Estimated by a model fitted to DFT

When I-42d CuInS2(101) on P63/mmc WS2(0001) is calculated with ML-r2SCAN+rVV10, the work of separation is 0.26 J/m^2.
We ran ML-r2SCAN+rVV10 on an orthorhombic ZrPtGe(001)/orthorhombic Cu3Al(001) stack and found that its work of separation is 3.04 J/m^2.
When a cubic Co2MnSi(110)/cubic Al(111) stack is calculated with ML-r2SCAN+rVV10, the work of separation is 3.4 J/m^2.
When a monoclinic NdNbO4(22-1)/trigonal Sm2O2S(0001) stack is calculated with ML-r2SCAN+rVV10, the work of separation is 1.87 J/m^2.
We ran ML-r2SCAN+rVV10 on a tetragonal PaAs2(001)/orthorhombic LaRh(010) stack and found that its work of separation is 1.62 J/m^2.
We ran ML-r2SCAN+rVV10 on Pm-3m RuAl(100) on Pm-3m LaB6(111) and found that its work of separation is 3.95 J/m^2.
When a monoclinic Ni3Sn4(001)/monoclinic Nb6C5(11-1) stack is calculated with ML-r2SCAN+rVV10, the work of separation is 2.81 J/m^2.
We ran ML-r2SCAN+rVV10 on a cubic Au(111)/orthorhombic IrSi(101) stack and found that its work of separation is 2.26 J/m^2.